Approximate values: calculated results with some random noise added.

Note that the approximate hybrid DFT (HSE06) association energy for neutral defects (positive = bound) for C on Ga's site next to Li on Ga's site in wurtzite GaN (P63mc) is about 3.99 eV.
At the approximate DFT (r2SCAN) level, the trap level E<sub>t</sub> − E<sub>v</sub> (+/0) for the Va<sub>S</sub>–Cl<sub>S</sub> complex in molybdenite (MoS<sub>2</sub>) (P6<sub>3</sub>/mmc, no. 194) (remark: Cl_S–v_S(+1) has its parts in two layers) is 0.61 eV.
For reference, the approximate PBE0 association energy for Ge<sub>Si</sub><sup>0</sup> + P<sub>Si</sub><sup>-</sup> ⇌ (Ge<sub>Si</sub>–P<sub>Si</sub>)<sup>-</sup> (positive = bound) for the P<sub>Si</sub>–Ge<sub>Si</sub> complex in α-quartz SiO<sub>2</sub> (P3<sub>2</sub>21, no. 154) (remark: the host may rearrange around Ge_Si–P_Si(-1)) is about 1.17 eV.
We consider the Zn<sub>Al</sub>–Zn<sub>Al</sub> complex in α-Al<sub>2</sub>O<sub>3</sub> (R-3c, no. 167), for which the approximate DFT (r2SCAN) association energy for Zn<sub>Al</sub><sup>0</sup> + Zn<sub>Al</sub><sup>+</sup> ⇌ (Zn<sub>Al</sub>–Zn<sub>Al</sub>)<sup>+</sup> (positive = bound) is about 0.22 eV.
The approximate r²SCAN (VASP, relaxed) number for the E<sub>seg</sub> relative to the bulk of aluminum replacing germanium at site 4 (surrounded by 2 Ni and 2 Ge) in atomic plane 1 of sample 3 of an amorphous Ni<sub>0.50</sub>Ge<sub>0.50</sub> contact on germanium is -0.4 eV.
The association energy for E<sub>F</sub> at the VBM (positive = bound) obtained with approximate hybrid DFT (HSE06) for the Va<sub>N</sub>–Al<sub>Ga</sub> complex in wurtzite GaN (P6<sub>3</sub>mc, no. 186) is 0.04 eV.
